Estimates for ideal, clean interfaces

BaCl2 (001) covered by PtSn2 (111)
functional: ML-predicted r2SCAN+rVV10
remark: this method failed a lab check: work of separation
work of separation: 0.47 J/m²

Li (110) covered by Ti2InN (0001)
functional: ML-predicted r2SCAN+rVV10
work of separation: 2.21 J/m²

Pm-3m TmTl(110) on I-42d AgAlTe2(110)
functional: ML-predicted r2SCAN+rVV10
remark: this method failed a lab check: work of separation
work of separation: 1.23 J/m²

P6/mmm AlB2(0001) on P-6m2 ZrTe(11-20)
functional: ML-predicted r2SCAN+rVV10
work of separation: 2.07 J/m²

Pm-3m ErMg(111) on Pnnm PtGe2(101)
functional: ML-predicted r2SCAN+rVV10
work of separation: 3.11 J/m²

NaLuS2 (0001) covered by AuSn4 (010)
functional: ML-predicted r2SCAN+rVV10
remark: this method failed a lab check: work of separation
work of separation: 0.4 J/m²

CaAl4O7 (100) covered by KCuO2 (010)
functional: ML-predicted r2SCAN+rVV10
work of separation: 0.98 J/m²

RuAl (110)–Mg-terminated MgB2 (0001) (aluminium diboride structure) interface
functional: ML-predicted r2SCAN+rVV10
remark: this method has passed no lab check, and failed one on pairs that react
work of separation: 3.16 J/m²

Sc2Se3 (001) covered by MoP (10-11)
functional: ML-predicted r2SCAN+rVV10
remark: this method failed a lab check: work of separation
work of separation: 1.34 J/m²

P-3m1 La2O2Se(0001) on P63mc CdBr2(0001) [4H polytype]
functional: ML-predicted r2SCAN+rVV10
work of separation: 0.37 J/m²

P63mc CdS(0001)B on P-3m1 La2O2Se(0001)
functional: ML-predicted r2SCAN+rVV10
work of separation: 0.85 J/m²

P63/mcm Hf5Si3(10-10) on Cmc21 Ca3Ti2O7(100)
functional: ML-predicted r2SCAN+rVV10
remark: this method failed a lab check: work of separation
work of separation: 2.08 J/m²